Estimates, from a fitted model

# ML-estimated elastic constant C44 [GPa]; ML-estimated bulk modulus [GPa]
Na₂Ti₃Be₆In₂O₁₆, 70 130
WNbV, 59 240
IrSi₂, 65 200
SbIn₀.₁Ga₀.₉, 40.4 55
Y₂P₂Au₅F₃₁, 9.7 17
F (fluorine), 1.66 4.0
Fe₃.₃P₀.₅Sn₀.₅, 79 130
Tl₀.₇₅Rb₂.₂₅Sb, 5.7 15